Estimates only: a machine-learned model predicted what each named method would give, and no value below is a calculation or measurement. Some random noise has been added.

With ML-predicted r2SCAN+rVV10, the work of separation (relaxed separated slabs minus the joined interface, per unit area, with the impurity on its preferred side) for the Ru(0001)/Ti-ended PbTiO3(100) (tetragonal perovskite structure) interface after the addition of a sheet density of 1.1e15 Cl atoms per cm² (remark: this method failed a lab check: a work of adhesion's change between two substrates) is 0.71 J/m2.
For the Cr(110)/ZrO2(111) (baddeleyite structure) junction incorporating 2.0e14 N atoms per square centimetre (remark: not checked against measurements), the ML-predicted r2SCAN impurity-modified work of separation is about 1.33 J/m².
Modelling the In(101)/LiF(001) (rock salt structure) interface after the addition of 5.4e14 atoms/cm² of S (remark: not checked against measurements) with ML-predicted r2SCAN, one finds that the relaxed film-substrate work of separation is 0.0 J/m².
This section concerns In(101) on Ta-ended tungsten carbide-type TaN(0001) with 1.3e15 atoms/cm² of H where the two meet (remark: not checked against measurements), whose relaxed adhesion energy (work per area to split the interface, minimized over which surface keeps the impurity) in ML-predicted r2SCAN is 0.57 J/m2.
What does ML-predicted r2SCAN give for the relaxed separation energy per unit area of Au(001) deposited over an amount of B equivalent to 0.35 ML on AlF3(01-12) (rhombohedral trifluoride structure) (remark: not checked against measurements)? about 0.1 J/m2.
For the relaxed interfacial work of separation for the interface between TiN(001) and NaCl(001) (rock salt structure) containing an amount of Cl equivalent to 0.17 ML (remark: this method failed a lab check: a work of adhesion's change between two substrates), the ML-predicted r2SCAN+rVV10 value is 0.25 J/m2.
Modelling a film of Au(111) on C40-type NbSi2(11-21) with 0.56 ML of B at the interface (remark: this method has passed no lab check, and failed one on pairs that react) with ML-predicted r2SCAN+rVV10, one finds that the work of separation after relaxation is 2.3 J/m2.
